Machine-learning estimates, not calculations

1. I4/mmm Gd2BiO2 (101)/Pbcn V2C (110): ML-estimated r2SCAN+rVV10 work of separation 3 J/m²
2. R-3m RbTmO2(10-14) on I41/amd TiO2(101): ML-estimated r2SCAN+rVV10 work of separation 1.02 J/m²
3. Hf (0001) coating on rock salt-type TiC (001): ML-estimated r2SCAN+rVV10 (remark: this method has passed no lab check, and failed one on pairs that react) work of separation 3.53 J/m²
4. P-4m2 HgCdTe2 (112) [zincblende (110)]/Immm LiC (101): ML-estimated r2SCAN+rVV10 work of separation 0.27 J/m²
5. Fm-3m Au (100)/F-43m CuI (100): ML-estimated r2SCAN+rVV10 (remark: this method failed a lab check: work of separation) work of separation 1.02 J/m²
6. Cmcm CaTi2O4(001) on I4/mmm La2BiO2(101): ML-estimated r2SCAN+rVV10 work of separation 1.18 J/m²
7. P-3m1 CaMg2N2 (0001)/Cmcm BaZnOS (110): ML-estimated r2SCAN+rVV10 work of separation 1.5 J/m²
8. I4/mmm TaNi2 (112)/F-43m GaSb (100): ML-estimated r2SCAN+rVV10 (remark: this method failed a lab check: work of separation) work of separation 3.29 J/m²